Compound & Symmetry & Functional & Δn(589 nm) \\
\hline
CuBe2F8 & #2 & ML-r2SCAN+rVV10 shifted to the HSE06 gap & 0.55 \\
double perovskite Sr2NiUO6 & - & ML-r2SCAN shifted to the HSE06 gap+SOC & 0.0157 \\
Sr5Al2F16 & Ccce & ML-r2SCAN+U shifted to the HSE06 gap & 0.0047 \\
KMg2Cl5 & #63 & ML-r2SCAN shifted to the HSE06 gap & 0.0108 \\
K3GdP2S8 & #2 & ML-r2SCAN+rVV10 shifted to the HSE06 gap & 0.092 \\
Tm2ZrO5 & #63 & ML-r2SCAN shifted to the HSE06 gap & 0.046 \\
AgAuSiSe3 & #14 & ML-r2SCAN+rVV10 shifted to the HSE06 gap & 0.36 \\
Ra8SrCa3Sn4Se20 & P4 & ML-r2SCAN+rVV10 shifted to the HSE06 gap & 0.048 \\
NaLiSn2Br6 & #146 & ML-r2SCAN+rVV10 shifted to the HSE06 gap & 0.035 \\
NaCrSnF6 & #149 & ML-r2SCAN+U+rVV10 shifted to the HSE06 gap & 0.0119 \\
C24H36F3NO2 & #1 & ML-r2SCAN+rVV10 shifted to the HSE06 gap & 0.086 \\
C2H3AgN6S2 & #14 & ML-r2SCAN+rVV10 shifted to the HSE06 gap & 0.35 \\
K9In3Sn4S15 & #12 & ML-r2SCAN+rVV10 shifted to the HSE06 gap & 0.126 \\
NaCaInBr6 & P-31c & ML-r2SCAN+rVV10 shifted to the HSE06 gap & 0.0140 \\
Zr2TaGa2BiN6O6 & #2 & ML-r2SCAN shifted to the HSE06 gap & 0.27 \\
ScPoCl & #59 & ML-r2SCAN+rVV10 shifted to the HSE06 gap & 1.22 \\
LaCrO4Cl & #12 & ML-r2SCAN shifted to the HSE06 gap & 0.174 \\
EuC12N4H8S2Cl2 & #2 & ML-r2SCAN+rVV10 shifted to the HSE06 gap & 0.68 \\
AgCo(SeO4)2 & C2/m & ML-r2SCAN+U shifted to the HSE06 gap & 0.67 \\
Sr2TmTaO6 & #14 & ML-r2SCAN+U shifted to the HSE06 gap & 0.0095 \\
C6H8HfN8O2S2 & #15 & ML-r2SCAN+rVV10 shifted to the HSE06 gap & 0.31 \\
TlPbYF6 & P312 & ML-r2SCAN shifted to the HSE06 gap & 0.032 \\
RbRhTeO6 & P312 & ML-r2SCAN shifted to the HSE06 gap & 0.80 \\
Al4SnSe7 & #7 & ML-r2SCAN+rVV10 shifted to the HSE06 gap & 0.080 \\